Estimated by a model fitted to DFT

ML-estimated r²SCAN+rVV10 predicts that the tetragonal BaSrTi$_2$O$_6$(110) [perovskite (100)]/cubic Na$_2$Se(111) interface has an ideal work of separation of 1.02 J/m².

ML-estimated r²SCAN+rVV10 predicts that Fm-3m Au(110) on Pm-3m HoTl(110) has an ideal work of separation of 2.85 J/m².

ML-estimated r²SCAN+rVV10 predicts that the cubic ZnSe$_2$(110)/cubic PbSe(110) interface has an ideal work of separation of 0.55 J/m².

ML-estimated r²SCAN+rVV10 predicts that YIr2(110)/RbLaS2(10-14) (remark: this method failed a lab check: work of separation) has an ideal work of separation of 1.6 J/m².

ML-estimated r²SCAN+rVV10 gives the hexagonal SrAg$_5$(10$\bar{1}$0)/α-Ga(100) interface an ideal work of separation of 1.64 J/m².

ML-estimated r²SCAN+rVV10 gives the B2 TbMg(110)/cubic LaMg$_2$(110) interface an ideal work of separation of 1.49 J/m².

ML-estimated r²SCAN+rVV10 gives Cmcm HfTe5(010) on P4/mbm Ta3B2(100) an ideal work of separation of 1.59 J/m².

ML-estimated r²SCAN+rVV10 gives the cubic RhSi(110)/cubic BaS(100) interface (remark: this method failed a lab check: work of separation) an ideal work of separation of 0.91 J/m².

ML-estimated r²SCAN+rVV10 gives the cubic YPd$_3$(100)/fluorite ThO$_2$(111) interface (remark: this method failed a lab check: work of separation) an ideal work of separation of 1.05 J/m².

ML-estimated r²SCAN+rVV10 gives Pm-3m K3AuO(110) on Fm-3m CaF2(110) an ideal work of separation of 0.43 J/m².

ML-estimated r²SCAN+rVV10 gives the tetragonal YSi$_2$(001)/C15 MgCu$_2$(110) interface an ideal work of separation of 2.72 J/m².

ML-estimated r²SCAN+rVV10 gives the A15 Cr$_3$Si(110)/cubic ZnS(110) interface (remark: this method failed a lab check: work of separation) an ideal work of separation of 2.56 J/m².

ML-estimated r²SCAN+rVV10 predicts that the α-Ta(100)/tetragonal TiAlN$_2$(001) [rock salt (100)] interface has an ideal work of separation of 3.23 J/m².

ML-estimated r²SCAN+rVV10 gives the fcc Pt(100)/cubic PbS(110) interface (remark: this method failed a lab check: work of separation) an ideal work of separation of 1.89 J/m².

ML-estimated r²SCAN+rVV10 gives P63/mmc Os(10-11) on Fm-3m Mg2Sn(111) (remark: this method failed a lab check: work of separation) an ideal work of separation of 2.49 J/m².

ML-estimated r²SCAN+rVV10 predicts that the hexagonal Mo$_2$GaC(0001)/monoclinic Y$_2$Si$_2$O$_7$(010) interface (remark: this method failed a lab check: work of separation) has an ideal work of separation of 1.32 J/m².

ML-estimated r²SCAN+rVV10 predicts that the cubic TmMg(110)/D88 Ti$_5$Si$_3$(10$\bar{1}$1) interface has an ideal work of separation of 2.62 J/m².

ML-estimated r²SCAN+rVV10 gives Fm-3m LaTe(100) on I4/mmm In(110) an ideal work of separation of 1.27 J/m².

ML-estimated r²SCAN+rVV10 gives the cubic PdCu$_3$(110)/cubic CuI(110) interface (remark: this method failed a lab check: work of separation) an ideal work of separation of 1.38 J/m².

ML-estimated r²SCAN+rVV10 predicts that Rb2PtCl6(111)/SrGa2Te4(010) has an ideal work of separation of 0.43 J/m².

ML-estimated r²SCAN+rVV10 predicts that the trigonal IrGe$_4$(10$\bar{1}$0)/α-W(110) interface has an ideal work of separation of 3.67 J/m².

ML-estimated r²SCAN+rVV10 gives the hexagonal C(0001)/chalcopyrite CaGeN$_2$(110) interface (remark: this method failed a lab check: work of separation) an ideal work of separation of 0.38 J/m².

ML-estimated r²SCAN+rVV10 gives P63/mmc PtSn(10-11) on Fm-3m Pd(110) an ideal work of separation of 3.42 J/m².

ML-estimated r²SCAN+rVV10 gives the D022 NbGa$_3$(101)/hexagonal WC(11$\bar{2}$0) interface an ideal work of separation of 3.75 J/m².

ML-estimated r²SCAN+rVV10 predicts that the CrB-type TaB(111)/D88 Ti$_5$Si$_3$(10$\bar{1}$1) interface has an ideal work of separation of 4.69 J/m².

ML-estimated r²SCAN+rVV10 predicts that the cubic Cu$_3$TaS$_4$(110)/cubic Na$_2$Se(110) interface has an ideal work of separation of 0.71 J/m².

ML-estimated r²SCAN+rVV10 predicts that the cubic MgAg(111)/cubic CdTe(111)A interface (remark: this method failed a lab check: work of separation) has an ideal work of separation of 1.07 J/m².

ML-estimated r²SCAN+rVV10 gives the tetragonal CuAl$_2$(101)/α-Ga(100) interface an ideal work of separation of 1.72 J/m².

ML-estimated r²SCAN+rVV10 predicts that the tetragonal MnIr(112)/trigonal Pr$_2$O$_2$Se(0001) interface (remark: this method failed a lab check: work of separation) has an ideal work of separation of 1.72 J/m².

ML-estimated r²SCAN+rVV10 predicts that Pm-3m MgPd(110) on Ibam SiSe2(110) (remark: this method failed a lab check: work of separation) has an ideal work of separation of 0.46 J/m².

ML-estimated r²SCAN+rVV10 predicts that the orthorhombic Y$_4$C$_5$(100)/cubic SrF$_2$(111) interface (remark: this method failed a lab check: work of separation) has an ideal work of separation of 0.6 J/m².

ML-estimated r²SCAN+rVV10 gives the orthorhombic BaPd(010)/trigonal TiTe$_2$(0001) interface an ideal work of separation of 1.07 J/m².